Surrogate-model predictions

* 4H-carborundum in P63mc, hexagonal, Co(Si)–Zn(Si): ML-HSE06 association energy (neutral pair from neutral constituents, positive if bound) 1.05 eV
* Y2O3 (yttrium(III) oxide) in Ia-3, cubic, Co interstitial migration, bixbyite, q = -1: ML-predicted r²SCAN migration barrier 1.17 eV
* monoclinic hafnium dioxide in P21/c, monoclinic, N(O)–Sn(Hf): ML-HSE06 (remark: shallow levels aren't counted) trap level Et − Ev (1−/3−) 4.99 eV
* GaN (gallium mononitride), Mn interstitial migration, q = +1: ML-predicted HSE06 migration barrier 1.2 eV
* monoclinic ZrO2 in P21/c, Hf on Zr's site next to interstitial Li: ML-estimated HSE06 association energy ((Hf(Zr)-Li(i)) (q = -1) from Hf(Zr) (q = 0) + Li(i) (q = -1), positive if bound) 0.07 eV
* θ-aluminium oxide in C2/m, monoclinic, N(O)–Sc(Al): estimated HSE06 association energy ((N(O)-Sc(Al)) (q = +1) from N(O) (q = +1) + Sc(Al) (q = 0), positive if bound) 0.03 eV
* InGaZnO4 (indium gallium zinc oxide) in P2/m, monoclinic, Ge(Ga)–F(i), an ordered alloy: estimated HSE06 association energy ((Ge(Ga)-F(i)) (q = 0) from Ge(Ga) (q = +1) + F(i) (q = -1), positive if bound) 0.38 eV
* β-trisilicon tetranitride in P63/m, hexagonal, Ti(Si)–Y(Si): ML-predicted HSE06 (remark: shallow levels aren't counted) trap level Et − Ev (0/1−) 0.92 eV
* h-BN in P63/mmc, B on N's site next to In on B's site: estimated HSE06 (remark: shallow levels aren't counted) trap level Et − Ev (3+/2+) 0.19 eV
* ordered Hf0.5Zr0.5O2 in Pc, monoclinic, Ba(Hf)–Ta(Hf), an ordered alloy: ML-estimated HSE06 (remark: shallow levels aren't counted) trap level Et − Ev (1+/1−) 1.4 eV
* GaAs (gallium monoarsenide), Sb(Ga)–Fe(i): ML-HSE06 (remark: shallow levels aren't counted) trap level Et − Ev (1+/0) 1.35 eV
* AlN (aluminium nitride), Na(Al)–O(i): ML-estimated HSE06 (remark: shallow levels aren't counted) trap level Et − Ev (1+/0) 0.56 eV